ML-r2SCAN predicts that ScMnHf2 (P4/mmm) has a spin polarization of the current of 16 %.
ML-r2SCAN gives Sc3MnB7 (Cmcm) a spin polarization of the current of 2 %.
ML-r2SCAN gives tetragonal FeRh3In2 (P4/mmm) a spin polarization of the current of 50 %.
ML-r2SCAN predicts that Hf4MoCo5 (P4/mmm) has a spin polarization of the current of 41 %.
ML-r2SCAN predicts that tetragonal ScZr2Co (P4mm) has a spin polarization of the current of 15 %.
ML-r2SCAN predicts that orthorhombic Nd2Ti3ZnIr9 (Ibca) (remark: 4f moments left out) has a spin polarization of the current of 6 %.
ML-r2SCAN gives Sn3GeIr7 (P42/mnm) a spin polarization of the current of 17 %.
ML-r2SCAN predicts that tetragonal Ir2RhCu (P4/mmm) has a spin polarization of the current of -3 %.
ML-r2SCAN predicts that tetragonal CrNi2Rh (P4/mmm) has a spin polarization of the current of 32 %.
ML-r2SCAN predicts that cubic Ba4VTa3O12 (Im-3m) has a spin polarization of the current of -97 %.
ML-r2SCAN predicts that tetragonal VNi3Ag2PdPt (P-4m2) has a spin polarization of the current of 12 %.
ML-r2SCAN predicts that Mn10Fe10Si5Ge2 (P4/m) has a spin polarization of the current of 44 %.
ML-r2SCAN predicts that monoclinic Al2Ni5Pt2 (C2/m) has a spin polarization of the current of 49 %.
ML-r2SCAN predicts that orthorhombic Ni8Ga2P (Immm) has a spin polarization of the current of 15 %.
ML-r2SCAN gives tetragonal Sc3Ni3Ru3Pt3Rh10 (I-4m2) a spin polarization of the current of 0 %.
ML-r2SCAN predicts that orthorhombic Ti2V3Rh2Au (Imm2) has a spin polarization of the current of -6 %.
ML-r2SCAN predicts that tetragonal ZnY2MgCu (P4/mmm) has a spin polarization of the current of -2 %.
ML-r2SCAN predicts that tetragonal Sr2CRuO6 (P4/mmm) has a spin polarization of the current of -79 %.
ML-r2SCAN gives MnRu3In2 (Cmmm) a spin polarization of the current of -4 %.
ML-r2SCAN predicts that tetragonal Sr3V3Au11 (P42/mmc) has a spin polarization of the current of -10 %.
ML-r2SCAN gives Mo5Co (Cmmm) a spin polarization of the current of -16 %.
ML-r2SCAN gives orthorhombic CeCGe (Pnma) a spin polarization of the current of -27 %.
ML-r2SCAN predicts that tetragonal CrBaZr14 (P4/mmm) has a spin polarization of the current of 2 %.
ML-r2SCAN gives Mg11Co8PdPt3 (I4/mmm) a spin polarization of the current of 58 %.